Ho<sub>2</sub>Zn<sub>3</sub> (Fdd2, #43), (101)-oriented surface / ML-r2SCAN meta-GGA / work function 3.5 eV
interface between La<sub>2</sub>Ni<sub>3</sub> and GaP(110) / ML-r2SCAN with HSE06 band edges (remark: this method failed a lab check) / electron barrier 1.2 eV
MgPd<sub>2</sub>Cu (P4/mmm, #123) / ML-r2SCAN meta-GGA / predicted band gap 0.0 eV
In–Sn–Al–Zn–O glass (20.8 at.% In, 9.6 at.% Sn, 6.2 at.% Al, 1.9 at.% Zn and 61.5 at.% O) / ML-r2SCAN+rVV10 (remark: a learned potential made the glass) / formation energy -2.0 eV/atom
RbAu<sub>7</sub>Cu<sub>16</sub>O<sub>32</sub> (P2, #3) / ML-r2SCAN+U / shear modulus 57 GPa
Co3Ti3Te2O16 (Cm) / ML-r2SCAN+U / predicted band gap 0.7 eV
Zr3FeC (Cmcm), (023) surface / ML-r2SCAN meta-GGA / surface energy 1.9 J/m2
Zn<sub>2</sub>As<sub>2</sub>O<sub>7</sub> (zinc pyroarsenate) (C2/c, #15), point defect Al<sub>Zn</sub> / ML-r2SCAN with HSE06 band edges (remark: further charges may be stable) / transition level above valence band (+1/0) 3.8 eV
Mg<sub>3</sub>Zr<sub>6</sub>Ta<sub>7</sub>SiC<sub>3</sub> (P-6m2, #187) / ML-r2SCAN meta-GGA / predicted band gap 0.0 eV
MgV<sub>2</sub>O<sub>6</sub> (magnesium metavanadate) (Pbcn, #60), point defect O<sub>i</sub> / ML-r2SCAN with HSE06 band edges (remark: further charges may be stable) / transition level above valence band (+1/0) 1.6 eV
Ni2ZnO4 (R3m) / ML-r2SCAN meta-GGA (remark: without LO-TO splitting) / highest zone-center phonon frequency 654 cm-1
Hf<sub>2</sub>TaGe<sub>6</sub> (C222, #21), point defect Vac<sub>Ta</sub><sup>×</sup>, Ta-rich / ML-r2SCAN meta-GGA / formation energy 2.8 eV
monolayer PtSe<sub>2</sub> in contact with Cd(10-10) / ML-r2SCAN+rVV10 / unrelaxed work of separation 0.5 J/m²
Y<sub>2</sub>ThSiON<sub>4</sub> (Fmm2, #42) / ML-r2SCAN meta-GGA / formation energy -2.1 eV/atom
interface between CoSi and AlGaSb<sub>2</sub>(001) / ML-r2SCAN meta-GGA / interface energy 1.5 J/m²
interface between Ta<sub>2</sub>AlC and AlN(10-10) / ML-r2SCAN with HSE06 band edges (remark: this method failed a lab check) / electron barrier 2.6 eV
MoNiGaAl (Pmmm, #47) / ML-r2SCAN meta-GGA / plasma frequency 4.4 eV
Al in Ta at 500 K / ML-r2SCAN meta-GGA / free energy of segregation to grain boundaries -0.6 eV
Hf–Y–O glass (32.5 at.% Hf, 1 at.% Y and 66.5 at.% O) / ML-r2SCAN+rVV10 (remark: a learned potential made the glass) / Young's modulus 151 GPa
Ba3Sr on amorphous HfO2 / ML-r2SCAN meta-GGA (remark: a learned potential made the glass) / unrelaxed work of separation 2.4 J/m²
In<sub>2</sub>Ni<sub>2</sub>PbW<sub>2</sub>O<sub>13</sub> (P1, #1) / ML-r2SCAN+U+rVV10 and HSE06 / static dielectric constant 19
BaHfN2 (I41/amd) / ML-r2SCAN meta-GGA / formation energy -1.4 eV/atom
In0.4375Ga0.5625As/Hg0.625Zn0.375Se on InP(001) / ML-HSE06+SOC (remark: this method failed a lab check) / hole barrier from the first layer into the second 0.3 eV
Na<sub>3</sub>La<sub>3</sub>In<sub>2</sub>O<sub>14</sub> (Cmcm, #63), (010)-oriented surface, from the bulk band edges / ML-r2SCAN meta-GGA / ionization energy 4.4 eV